Estimated by a model fitted to DFT

When substitutional boron on the hafnium sublattice next to cadmium in place of one hafnium atom in monoclinic HfO2 is calculated with ML-predicted HSE06 (remark: shallow levels aren't counted), the location of ε(-1/-3) above the valence band edge is 1.72 eV. When a pair made of substitutional vanadium on the C site and substitutional Cl on the C site in 3C-SiC is calculated with ML-predicted HSE, the binding energy (positive if they attract) (Fermi level at the valence band's top) is -1.11 eV.